Formula & Symmetry & Method & Remark & Predicted bandgap energy [eV] \\
\hline
Ho2CO & I4_1/amd & ML-HSE06 & 4f levels left out & 0.09 \\
LiCr7Sn2Te11 & P-31m & ML-HSE06 & - & 0.00 \\
YScPt2Sb2 & Pm & ML-GW (G0W0 from r2SCAN) & - & 0.78 \\
cesium platinum telluride (Cs2PtTe2) & Cmmm & ML-HSE06 & - & 1.57 \\
SrGe2O5 & P2_12_12_1 & ML-HSE06 & - & 4.55 \\
NaCr3P3S12 & P-1 & ML-HSE06 & - & 2.39 \\
Hf3PN3 & R-3 & ML-HSE06 & - & 0.74 \\
Ge2NbMo2Te5 & I-42m & ML-HSE06 & - & 0.84 \\
Cd4Zn6Al6S2O17 & P2_1 & ML-HSE06 & - & 3.29 \\
LiGa3As2S2 & P-1 & ML-DD-RSH-CAM with spin-orbit coupling & - & 2.24 \\
SnC2H6F2 & P2_1/c & ML-DD-r2SCANH with spin-orbit coupling & - & 7.52 \\
FrIn(SO4)2 & C2/m & ML-HSE06 & - & 5.98 \\